Machine-learning estimates, not calculations

Within surrogate HSE, the Sn–Au complex (Sn_Si–Au_Si) in diamond cubic silicon is found to have an association energy for neutral defects (isolated defects minus complex) of 0.22 eV.

The Sr–Se complex (Sr_Ge–Se_O) in α-quartz germanium dioxide was studied in ML-HSE, where its association energy for (Se_O-Sr_Ge)^{•••} formed from Se_O^{••} + Sr_Ge^{•} (isolated defects minus complex) equals 4 eV.

The Ni–La complex (Ni_i–La_Al) in sapphire (alumina) was studied in ML-predicted HSE, where its association energy for EF at the VBM (isolated defects minus complex) equals -0.58 eV.

Within ML-estimated HSE, the Zn–Cd complex (Zn_Ga–Cd_Ga) in hexagonal gallium nitride is found to have an association energy for EF at the CBM (isolated defects minus complex) of -0.49 eV.

The Mn–vacancy complex (Mn_i–v_Cd) in cubic cadmium telluride was studied in estimated HSE, where its association energy for (v_Cd-Mn_i)′ formed from v_Cd′′ + Mn_i^{•} (isolated defects minus complex) equals 1.08 eV.

The Fe–Sn complex (Fe_i–Sn_C) in cubic diamond (carbon) was studied in ML-HSE, where its association energy for neutral defects (isolated defects minus complex) equals 0.44 eV.

Within surrogate HSE, C on O's site next to interstitial F in tetragonal SrTiO3 (I4/mcm) is found to have an association energy for (C_O-F_i)′ formed from C_O^{×} + F_i′ (isolated defects minus complex) of 0.58 eV.

Within estimated HSE, the Ga–Be complex (Ga_In–Be_In) in bixbyite indium oxide is found to have an association energy for (Be_In-Ga_In)^{×} formed from Be_In^{×} + Ga_In^{×} (isolated defects minus complex) of 0.12 eV.

The vacancy–I complex (v_O–I_O) in B1 magnesium oxide was studied in ML-predicted HSE, where its association energy for (I_O-v_O)^{••} formed from I_O^{•} + v_O^{•} (isolated defects minus complex) equals 0.34 eV.

The Si–I complex (Si_Ga–I_O) in β-gallium oxide (C2/m, #12) was studied in ML-predicted HSE, where its association energy for (I_O-Si_Ga)^{•••} formed from I_O^{••} + Si_Ga^{•} (isolated defects minus complex) equals -1.1 eV.

The O–Bi complex (O_i–Bi_C) in zinc blende silicon carbide was studied in ML-estimated HSE, where its association energy for (Bi_C-O_i)^{••} formed from Bi_C^{•} + O_i^{•} (isolated defects minus complex) equals 0.02 eV.

Within ML-predicted HSE, the F–As complex (F_i–As_O) in cubic scandium oxide (Ia-3, #206) is found to have an association energy for (As_O-F_i)^{••} formed from As_O^{•••} + F_i′ (isolated defects minus complex) of 2.33 eV.